Surrogate-model predictions for possibly hypothetical materials:

ZrIn2SiTe6Se in P3m1; ML-r²SCAN+rVV10; E_form (SOC) -0.51 eV atom⁻¹